Machine-learning estimates for possibly hypothetical materials:

When a neutral calcium monovacancy in Ba4CaO12Pa3 (No. 229) (Ca-rich) is calculated with ML-DFT (r2SCAN), the defect formation energy is 2.35 eV. We ran ML-r²SCAN+rVV10 on V(110) deposited on CoSi2(111) (fluorite type) (remark: this method failed a lab check) and found that its work of interfacial separation per unit area is 4.65 J/m2. When a (102)-oriented BF6P surface (No. 19) is calculated with ML-r²SCAN+rVV10, the E_vac − E_VBM is 8.37 eV. We ran ML-hybrid DFT (HSE06) on Se on P's site in Ca4GeP4 (P42/nmc) (remark: further charges may be stable) and found that its charge-state transition level (+1/0) referenced to the VBM is 0.77 eV. We ran an ML model of the study of adsorption in HSE06 (starting from r²SCAN's structures) on a (010)-oriented CrFe2Pd9 surface (No. 2) and found that its E_ads(O) from HSE06 is 0.65 eV. We ran ML-DFT (r2SCAN) on LaPt4Rh2Y (No. 187) and found that its modulus of rigidity (G) is 60 GPa. When C8H8ClIO (P-1) is calculated with ML-r²SCAN+rVV10, the formation energy from the elements is -0.12 eV atom⁻¹. We ran ML-DFT (r2SCAN) on the (113) surface of Ag2TiGeO5 (Cmc21) and found that its surface energy is 0.80 J/m2. When S6Sb3Sc (No. 164) is calculated with ML-r²SCAN+rVV10 (remark: without LO-TO splitting), the highest-frequency Γ mode without LO–TO splitting is 340 1/cm. We ran ML-r²SCAN+rVV10 on glassy Zr93H7 (2.167 g/cc) (remark: a learned potential made the glass) and found that its elastic modulus (E) is 69 GPa. We ran ML-DFT (r2SCAN) on MgMnCu5Ag12Au5 (R-3m) and found that its modulus of rigidity (G) is 31.0 GPa. We ran an ML model of the study of a defect (r²SCAN, against HSE06's band edges) on nitrogen incorporated on the oxygen sublattice in O4ScV (No. 141) (remark: further charges may be stable) and found that its formation energy of the defect with the Fermi level at mid-gap, under growth conditions that favour it is 3.48 eV. We ran ML-r²SCAN+rVV10 on 1L-PdSe2 in contact with Pd(111) and found that its unrelaxed work of separation W_sep is 1.81 J/m2. We ran an ML model of the study of adsorption in HSE06+D4 (starting from r²SCAN's structures) on a (201)-oriented B8Ge9In3 surface (No. 127) and found that its energy of adsorption of CO from the D4-corrected HSE06 hybrid functional is -1.17 eV. When glassy Si0.7N0.3 (2.442 g/cc) is calculated with ML-r²SCAN+rVV10 (remark: a learned potential made the glass), the energy of formation from the elements is -0.37 eV atom⁻¹. When a neutral indium monovacancy in GeIn3Sr4 (No. 59) (In-rich) is calculated with ML-DFT (r2SCAN), the defect formation energy is 1.53 eV. When Cr3GaO6 (No. 146) is calculated with ML-hybrid DFT (HSE06), the formation energy from the elements is -2.27 eV atom⁻¹. We ran ML-hybrid DFT (HSE06) on GaO2Te3Y6 (No. 12) and found that its estimated band gap Eg is 0.00 eV. We ran ML-DFT (r2SCAN) on a-SiO2/SrO_x/a-HfO2 (remark: a learned potential made the glass; this method failed a lab check; the HfO2 is largely crystalline) and found that its threshold-voltage change (ΔVTH) is -1.148 V. We ran ML-r²SCAN+U on Ba3MnTi2O9 (P63mc) and found that its modulus of rigidity (G) is 81 GPa. We ran ML-DFT (r2SCAN) on C2H8ONI (No. 2) and found that its optical dielectric constant calculated with r2SCAN is 2.70. When C15H6BrF4N (No. 2) is calculated with ML-r²SCAN+rVV10, the hole mass is 6.6 m_e. When AlN5Ti3 (No. 194) is calculated with ML-DFT (r2SCAN) (remark: without LO-TO splitting), the highest-frequency Γ mode without LO–TO splitting is 836 1/cm. When Pd(111) deposited on Ti-ended CaTiO3(010) (orthorhombic perovskite type) is calculated with ML-r²SCAN+rVV10 (remark: this method failed a lab check), the work of interfacial separation per unit area is 1.37 J/m2. We ran an ML model of a calculation of effective masses (r²SCAN on HSE06's structure, without spin-orbit coupling) on Ga2GeS (No. 122) and found that its ⟨mh*⟩ is 0.62 m_e. When amorphous Zr61La39 oxide is calculated with ML-r²SCAN+rVV10 (remark: a learned potential made the glass), the density ρ is 5.79 g/cm^3. When a (010)-oriented P4Sr3Y2 surface (No. 58) (from the bulk band edges) is calculated with ML-r²SCAN+rVV10, the E_vac − E_VBM is 3.09 eV. When K3Na2Al5Sb5H5 (P3m1) is calculated with ML-r²SCAN+rVV10, the hole mass is 0.68 m_e. We ran an ML model of the study of adsorption in HSE06+D4 (starting from r²SCAN's structures) on a (10-11)-oriented NiAs-type NiPo surface and found that its energy of adsorption of hydrogen from D4-corrected HSE06 is 0.00 eV. When crystalline Au3Cu on amorphous HfSiO4 is calculated with ML-DFT (r2SCAN) (remark: a learned potential made the glass), the unrelaxed work of separation is 0.29 J/m2. We ran ML-hybrid DFT (HSE06) on La5Sc3 (Pm) and found that its estimated band gap Eg is 0.00 eV. When the (010) surface of CaYTl2Cu4Sn2 (Pmn21) is calculated with ML-RPBE, the RPBE adsorption energy of H is -0.20 eV.